{"compound": "FeCr3N8", "space_group": "P-6m2", "system": "(0001) surface", "method": "an ML model of the study of adsorption in HSE06+D4 (starting from r2SCAN's structures)", "adsorption energy of OH by HSE06+D4 [eV]": -0.19}
{"compound": "Y2SiTe (10-14)", "space_group": "#166", "method": "ML-RPBE", "adsorption energy of N by RPBE [eV]": -0.73}
{"compound": "Er2Ni3Pd (0001)", "space_group": "#166", "method": "an ML model of the study of adsorption in HSE06 (starting from r2SCAN's structures)", "adsorption energy of CO by HSE06 [eV]": -2.58}
{"compound": "Ni14ZnFe (111)", "space_group": "#139", "method": "an ML model of the study of adsorption in HSE06+D4 (starting from r2SCAN's structures)", "adsorption energy of S by HSE06+D4 [eV]": -2.25}
{"compound": "BaCo2P2 (001)", "space_group": "#139", "method": "ML-r2SCAN", "adsorption energy of OOH by r2SCAN [eV]": 1.71}
{"compound": "Ba5Ge2Sb2 (100)", "space_group": "#64", "method": "ML-r2SCAN", "adsorption energy of F by r2SCAN [eV]": -2.43}
{"compound": "ScHfMnNi3 (10-11)", "space_group": "#160", "method": "ML-r2SCAN", "adsorption energy of H by r2SCAN [eV]": -0.98}
{"compound": "ZrCu3Al2", "space_group": "P6/mmm", "system": "(30-31) surface", "method": "an ML model of the study of adsorption in HSE06+D4 (starting from r2SCAN's structures)", "adsorption energy of H by HSE06+D4 [eV]": -0.96}
{"compound": "Gd2HfN3 (201)", "space_group": "#12", "method": "ML-RPBE", "adsorption energy of N by RPBE [eV]": 0.28}
{"compound": "HfZr2Pd2 (201)", "space_group": "#127", "method": "ML-r2SCAN", "adsorption energy of H by r2SCAN [eV]": -1.16}
{"compound": "Pd6Sn2Te (0001)", "space_group": "#189", "method": "ML-RPBE", "adsorption energy of O by RPBE [eV]": 1.85}
{"compound": "CrIr2In (001)", "space_group": "#123", "method": "ML-RPBE", "adsorption energy of O by RPBE [eV]": 0.77}
{"compound": "MgTi (001)", "space_group": "#129", "method": "ML-r2SCAN", "adsorption energy of N by r2SCAN [eV]": -1.44}
{"compound": "Er2AuBe2", "space_group": "P4/mbm", "system": "(210) surface", "method": "ML-RPBE", "adsorption energy of O by RPBE [eV]": -2.93}
{"compound": "Hf4BC2 (130)", "space_group": "#63", "method": "an ML model of the study of adsorption in HSE06+D4 (starting from r2SCAN's structures)", "adsorption energy of H by HSE06+D4 [eV]": -1.64}
{"compound": "Mg4MnTaP6 (010)", "space_group": "#8", "method": "ML-r2SCAN", "adsorption energy of Cl by r2SCAN [eV]": -1.57}
{"compound": "Rh4Pt2SnGe (112)", "space_group": "#123", "method": "an ML model of the study of adsorption in HSE06 (starting from r2SCAN+rVV10's structures)", "adsorption energy of O by HSE06 [eV]": 0.86}
{"compound": "NaSi10As4", "space_group": "C2/m", "system": "(001) surface", "method": "ML-r2SCAN", "adsorption energy of O by r2SCAN [eV]": 0.53}
{"compound": "Pd6In5Sn (010)", "space_group": "#65", "method": "ML-RPBE", "adsorption energy of OOH by RPBE [eV]": 3.81}
{"compound": "BiIr2O6 (10-11)", "space_group": "#162", "method": "ML-r2SCAN", "adsorption energy of C by r2SCAN [eV]": 2.94}
{"compound": "Zr3Mg2C (110)", "space_group": "#213", "method": "ML-RPBE", "adsorption energy of O by RPBE [eV]": -2.89}
{"compound": "CaIrTi (110)", "space_group": "#198", "method": "ML-r2SCAN", "adsorption energy of Cl by r2SCAN [eV]": -2.96}
{"compound": "Hg4CaO (112)", "space_group": "#129", "method": "ML-RPBE", "adsorption energy of CO by RPBE [eV]": -0.21}
{"compound": "Y3S4 (110)", "space_group": "#217", "method": "ML-RPBE", "adsorption energy of O by RPBE [eV]": -2.66}
{"compound": "ScGa7O12 (110)", "space_group": "#2", "method": "ML-RPBE", "adsorption energy of NH2 by RPBE [eV]": 1.42}
{"compound": "Ru7IrO16 (010)", "space_group": "#71", "method": "an ML model of the study of adsorption in HSE06 (starting from r2SCAN's structures)", "adsorption energy of O by HSE06 [eV]": 1.77}
{"compound": "YCu4Pt8", "space_group": "I4/mmm", "system": "(001) surface", "method": "ML-RPBE", "adsorption energy of H by RPBE [eV]": -0.46}
{"compound": "Pr3Ga4Ni3Ge11 (103)", "space_group": "#129", "method": "ML-RPBE", "adsorption energy of O by RPBE [eV]": -0.56}
{"compound": "Cs2CuAuSe4 (010)", "space_group": "#14", "method": "ML-RPBE", "adsorption energy of O by RPBE [eV]": 1.78}
{"compound": "Sc2Ni2Ag (110)", "space_group": "#65", "method": "an ML model of the study of adsorption in HSE06+D4 (starting from r2SCAN's structures)", "adsorption energy of Cl by HSE06+D4 [eV]": -2.77}
{"compound": "Au5Sb3", "space_group": "P4/mmm", "system": "(110) surface", "method": "ML-RPBE", "adsorption energy of N by RPBE [eV]": 1.81}
{"compound": "ThSc6V2Si2C9 (001)", "space_group": "#123", "method": "ML-RPBE", "adsorption energy of H by RPBE [eV]": -0.50}